These calculated values have been blurred a little, so none is exact

Within approximate HSE06, substitutional Zn on the Si sublattice in silicon (remark: at or just beyond a band edge in HSE06) is found to have a CBM-referenced depth of ε(+1/0) of 0.89 eV.
Within approximate HSE06, the Be_Ga-Mg_Ga pair in wurtzite GaN is found to have a -1/-2 level below the conduction band minimum of 2.41 eV.